Mo2 Ru3 V4 (P3̄m1) was studied in ML-r2SCAN, where its density of states at the Fermi level equals 0.78 per eV per atom. Within ML-r2SCAN, Co1 Ge1 Hf4 (P312) is found to have a density of states at the Fermi level of 0.96 per eV per atom.